Predictions of a model fitted to DFT for possibly hypothetical materials

Compound	Functional	Remark	Work of interfacial separation per unit area [J m⁻²]
Pt(111) on TiAl-ended Ti3AlC(001) (antiperovskite structure)	ML-r2SCAN+rVV10	this method failed a lab check	4.98
N-ended ε-Fe2N-structured Ta2N (0001) covered by Ca (001)	ML-r2SCAN+rVV10	this method failed a lab check	2.24
In2O3 (110) (bixbyite type) covered by Cu (001)	ML-r2SCAN+rVV10	this method failed a lab check	1.69
Ir(001) on LaOBr(001) (matlockite structure)	ML-r2SCAN+rVV10	this method failed a lab check	0.65
cubic perovskite-structured KTaO3 (110) covered by Be (0001)	ML-r2SCAN+rVV10	this method failed a lab check	1.01
rock salt-structured VC (001) covered by Fe (110)	ML-r2SCAN+rVV10	this method failed a lab check	3.55
Cu(001) on VB(101) (CrB structure)	ML-r2SCAN+rVV10	this method failed a lab check	3.66
SiO2 (100) (rutile type) covered by Cu (001)	ML-r2SCAN+rVV10	this method failed a lab check	0.40
Ta(110) on VSi2(11−21) (C40 structure)	ML-r2SCAN+rVV10	this method failed a lab check	4.49
lithiophosphate-structured Li3PO4 (010) covered by Na (110)	ML-r2SCAN+rVV10	this method failed a lab check	0.25
Si-ended caesium chloride-structured RuSi (111) covered by Al3Sc (111)	ML-r2SCAN+rVV10	this method failed a lab check	2.73
SnO2-ended cubic perovskite-structured BaSnO3 (001) covered by Pb (111)	ML-r2SCAN+rVV10	this method failed a lab check	0.91
Ca(111) on VC(110) (rock salt structure)	ML-r2SCAN+rVV10	this method failed a lab check	3.06
Ir(111) on Ti2N(110) (anti-rutile structure)	ML-r2SCAN+rVV10	this method failed a lab check	4.62
Ti-ended Mn5Si3-structured Ti5Si3 (10−11) covered by Ir (001)	ML-r2SCAN+rVV10	this method failed a lab check	5.68
wurtzite-structured BeO (11−20) covered by CuPd (110)	ML-r2SCAN+rVV10	this method failed a lab check	0.85